Estimates, from a fitted model

For each compound: ML-estimated total thermal conductivity [W/(m K)]; ML-estimated highest optical mode frequency [cm-1]; ML-estimated formation enthalpy per atom [eV/atom]; ML-estimated Debye temperature θ_D [K]
BiSb is 11 120 -0.03 154
SnIn2BaSe6 is 0.52 240 -0.9 179
Hg2CsF5 is 0.77 460 -1.9 155
Re4Co8O25 is 8 840 -1.4 480
CuCo0.21Sn1.79S4 is 1.3 360 -0.50 274
DyCsSe4 is 0.8 250 -1.3 181
Ni4Re4CeP22 is 6.2 500 -0.48 505
SrTl2GeTe4 is 0.42 220 -0.63 130
NiZrSe3 is 2.4 260 -1.0 235
Co0.82Ca0.18F2 [Fm-3m] is 2.5 540 -2.6 436
Rb2Ge3MoO9 [P63/m] is 2.2 920 -2.0 375
Zn2ScSb2 is 6.4 230 -0.47 246
CoSn3As4 is 9 250 -0.15 268
Rb3Ta0.98Nb0.02Se4 is 0.71 290 -1.3 128
NbGd3O7 is 1.0 840 -3.6 422
InNiSm is 11 200 -0.52 238
Ba3ZnRhBr6 [R-3c] is 0.50 220 -2.0 162
Rb2Fe0.01Zr0.99Cl6 [Fm-3m] is 0.9 330 -2.3 170
SnNi2 is 30 250 -0.23 309
Cu3Na2Si5O14 is 4.2 1100 -2.5 439
K2TeSe4 is 0.71 240 -0.67 169
PtMg6O8 is 7.0 640 -2.6 638
Co0.01Mo0.99S2 [P63/mmc] is 76 460 -1.0 308
AlKTe2 is 1.2 330 -1.0 172
V3F8 is 3.5 630 -3.2 392
Ag3GeP7 is 1.6 470 -0.09 321
InLi2RbSe3 is 1.1 370 -1.2 201
CsF4La is 2.0 360 -4.0 247
Sr3Ga2As4 is 1.5 250 -1.0 259
Ba2.9Y0.1Al2Si3O12H0.28 is 2.3 1200 -3.4 468
SmSbPt is 2.6 160 -1.3 254
CsKO is 1.2 290 -1.3 161